Learned estimates of DFT results for real and hypothetical materials

1. Sn(101)/single-layer BiOI: ML-r2SCAN+rVV10 with HSE06 band edges (remark: this method failed a lab check) Schottky barrier Φ<sub>n</sub> -0.4 eV
2. Cd<sub>4</sub>In<sub>2</sub>Te<sub>2</sub>Se<sub>5</sub> in P4/mbm, no. 127, neutral V<sub>Se</sub> center, Se-rich: ML-r2SCAN+rVV10 defect formation energy 2.2 eV
3. PaCo<sub>2</sub>Zn in Fm-3m, no. 225, Pa_Zn + Zn_Pa antisite pair, charge: 0: ML-r²SCAN formation energy of a close antisite pair 0.9 eV
4. LaAl<sub>2</sub>S<sub>3</sub>N in Cmcm, no. 63: ML-r²SCAN enthalpy of formation -1.7 eV/atom